README: all listed values are machine-learned estimates of what the stated method would give and should not be cited as calculations or measurements. Some random noise has been added.

Note on the ruthenium-sulfur pair (RuSi–SGe) in zinc-blende Si0.5Ge0.5 (F-43m, no. 216, ordered alloy structure): binding energy (positive if they attract) (between neutral defects) with estimated HSE06 is 1.8 eV.
In estimated r2SCAN, the work of separation (relaxed separated slabs minus the joined interface, per unit area, with the impurity on its preferred side) associated with the Ir(111)/MgWO4(010) (wolframite structure) stack with boron at an areal density of 13.8 nm^-2 between the layers (remark: not checked against measurements) is 1.26 J m⁻².
Going by estimated HSE06, the association energy (positive if bound) for neutral defects for B on Ge's site next to Co on Ge's site in zinc-blende SiGe (F-43m, an ordered alloy) should be 0.0 eV.
Checked the estimated r²SCAN+rVV10 interfacial work of separation (both surfaces relaxed, impurity retained by the one that binds it more strongly) for MoN(10-11) (δ-MoN structure) coated with W(110), with titanium at an areal density of 3.5 nm^-2 at the boundary (remark: this method has passed no lab check, and failed one on pairs that react) and got 4.8 J m⁻².
For reference, the estimated r2SCAN relaxed work of separation (impurity left on the energetically preferred surface) for CuAu(101)/SiC(11-20) (4H structure) with 7.5 atoms of nitrogen per square nanometre between film and substrate (remark: not checked against measurements) is 0.9 J m⁻².
Checked the estimated HSE06 binding energy (neutral defects, energy released on pairing) for a nitrogen substitutional on arsenic paired with a niobium substitutional on boron (N_As–Nb_B) in cubic AsB (F-43m) and got 3.21 eV.
For CoAl(110) on ZrSi(111) (FeB structure) with 9.0e14 atoms/cm² of boron where the two meet (remark: this method has passed no lab check, and failed one on pairs that react), the relaxed separation work (lower of the values for leaving the impurity on the film or on the substrate) expected from estimated r²SCAN+rVV10 is 3.8 J m⁻².
